A fitted model's guesses for possibly hypothetical materials (not calculations):

When AlAs16GdIn14 [I41/a, No. 88] is calculated with ML-GW (G0W0 from r²SCAN), the predicted E_g is 0.64 eV.